Estimated by a model fitted to DFT

We ran ML-estimated HSE06 on a Mg–N defect pair (Mg_C–N_i) in 4H-CSi and found that its pair binding energy for (Mg_C-N_i)^+2 formed from Mg_C^+1 + N_i^+1 (isolated defects minus complex) is 2.06 eV.

When Ge_i diffusion in O2Zr [P42/nmc] (tetragonal, q = +4) is calculated with surrogate r2SCAN, the migration barrier is 2.49 eV.

When a Ga–In defect pair (Ga_N–In_B) in h-BN is calculated with ML-estimated HSE06, the pair binding energy for (Ga_N-In_B)^-1 formed from Ga_N^-1 + In_B^0 (isolated defects minus complex) is 1.49 eV.

We ran ML-predicted HSE06 on a Cl–Te defect pair (Cl_O–Te_O) in theta-Al2O3 (remark: shallow levels aren't counted) and found that its (+1/+2) CTL above the VBM is 1.44 eV.